Machine-learning estimates, not calculations

We ran estimated HSE06 on a nearest-neighbor pair of substitutional Sc on the C sublattice and substitutional Ag on the Si sublattice in 4H-SiC (remark: shallow levels aren't counted) and found that its (+1/0) level measured from the valence band maximum is 0.59 eV.
When the nearest-neighbour pair of Be occupying one Hf site and a vacancy on the O sublattice in monoclinic HfO2 is calculated with surrogate HSE06 (remark: shallow levels aren't counted), the 0/-1 ionization level above the VBM is 4.64 eV.